A fitted model's guesses for possibly hypothetical materials.

junction between In0.5Al0.5As0.5P0.5 and InAlAs (56.25% In) (substrate: InP(110)) | ML-HSE06+SOC (remark: this method failed a lab check) | electron barrier from the first layer into the second: -0.17 eV
junction between GaAs0.0625P0.8125Sb0.125 and In0.3125Al0.6875As0.0625P0.9375 (substrate: AlP0.875Sb0.125(110)) | ML-HSE06+SOC (remark: this method failed a lab check) | electron barrier from the first layer into the second: -0.39 eV
junction between InGaAs (12.5% In) and Hg0.125Cd0.875S0.9375Se0.0625 (substrate: Ge(110)) | ML-HSE06+SOC (remark: this method failed a lab check) | electron barrier from the first layer into the second: -0.53 eV
junction between InAlP (87.5% In) and Al0.625Ga0.375As0.5Sb0.5 (substrate: GaAs(001)) | ML-HSE06+SOC (remark: this method failed a lab check) | electron barrier from the first layer into the second: 0.21 eV
junction between AlAsSb (68.75% Sb) and InAlP (87.5% In) (substrate: GaAs(001)) | ML-HSE06+SOC (remark: this method failed a lab check) | electron barrier from the first layer into the second: 0.00 eV
junction between HgZnTe (43.75% Hg) and MgSeTe (68.75% Te) (substrate: CdTe(001)) | ML-HSE06+SOC (remark: this method failed a lab check) | electron barrier from the first layer into the second: 1.07 eV
junction between GaSb and AlAsSb (75% Sb) (substrate: AlAs0.25Sb0.75(110)) | ML-HSE06+SOC (remark: this method failed a lab check) | electron barrier from the first layer into the second: 0.20 eV
junction between GaAs and AlAsP (12.5% P) (substrate: In0.625Al0.375P(001)) | ML-HSE06+SOC (remark: this method failed a lab check) | electron barrier from the first layer into the second: 0.12 eV
junction between In0.75Al0.1875Ga0.0625As and GaPSb (68.75% Sb) (substrate: InP(110)) | ML-HSE06+SOC (remark: this method failed a lab check) | electron barrier from the first layer into the second: 0.55 eV
junction between ZnSeTe (93.75% Te) and Zn0.625Mg0.375Se0.25Te0.75 (substrate: ZnTe(001)) | ML-HSE06+SOC (remark: this method failed a lab check) | electron barrier from the first layer into the second: -0.13 eV
junction between ZnCdTe (6.25% Zn) and HgMgTe (56.25% Hg) (substrate: ZnSe(001)) | ML-HSE06+SOC (remark: this method failed a lab check) | electron barrier from the first layer into the second: -0.23 eV
junction between SiGe (3.125% Ge) and SiGe (9.375% Ge) (substrate: Si0.625Ge0.375(001)) | ML-HSE06+SOC (remark: this method failed a lab check) | electron barrier from the first layer into the second: 0.05 eV
junction between Al0.875Ga0.125As0.8125P0.1875 and InGaP (93.75% In) (substrate: GaAs(110)) | ML-HSE06+SOC (remark: this method failed a lab check) | electron barrier from the first layer into the second: -0.24 eV
Al0.625Ga0.375As/AlAs0.8125Sb0.1875 on GaAs(001) | ML-HSE06+SOC (remark: this method failed a lab check) | electron barrier from the first layer into the second: -0.27 eV
junction between GaAsSb (50% Sb) and InGaP (87.5% In) (substrate: In0.5Al0.5As(001)) | ML-HSE06+SOC (remark: this method failed a lab check) | electron barrier from the first layer into the second: -0.15 eV
Si0.0625Ge0.9375/AlP on GaAs(110) | ML-HSE06+SOC (remark: this method failed a lab check) | electron barrier from the first layer into the second: -0.27 eV